MgTiO3 (R-3), Nb(Ti) center | ML-DD-RSH-CAM (remark: further charges may be stable) | (+/0) thermodynamic transition level above the valence band edge 5.18 eV
Cd3ZnS4 (P-43m), Al on Zn's site | ML-r2SCAN with HSE06 band edges (remark: further charges may be stable) | (+/0) thermodynamic transition level above the valence band edge 2.30 eV
ordered Hf0.75Ti0.25O2 (P-1), F(O) center | ML-hybrid DFT (HSE06) (remark: further charges may be stable) | (+/0) thermodynamic transition level above the valence band edge 3.64 eV
SrHCl3O9 (P2_1/c), V(O) center | ML-r2SCAN with HSE06 band edges (remark: further charges may be stable) | (+/0) thermodynamic transition level above the valence band edge 1.72 eV
Sc2O3 (R-3c), Co on Sc's site | ML-r2SCAN with HSE06 band edges (remark: further charges may be stable) | (+/0) thermodynamic transition level above the valence band edge 1.56 eV
ordered Ga1.5Al0.5O3 (P-1), Cr(Ga) center | ML-hybrid DFT (HSE06) (remark: further charges may be stable) | (+/0) thermodynamic transition level above the valence band edge 2.27 eV
TiNiGe (F-43m), Ti(i) center | ML-r2SCAN with HSE06 band edges (remark: further charges may be stable) | (+/0) thermodynamic transition level above the valence band edge 0.73 eV
CaZrV2O8 (I-4m2), Eu(Ca) center | ML-r2SCAN with HSE06 band edges (remark: further charges may be stable) | (+/0) thermodynamic transition level above the valence band edge 2.75 eV